Machine-learning estimates, not calculations

Al(001) on HfO2(101) (tetragonal zirconia structure) | estimated r²SCAN+rVV10 (remark: this method failed a lab check: a work of adhesion's change between two substrates) | ideal work of separation: 0.8 J/m^2
Ta (110) bonded to GeO₂ (100) (rutile type) | estimated r²SCAN+rVV10 (remark: this method failed a lab check: a work of adhesion's change between two substrates) | ideal work of separation: 4.3 J/m^2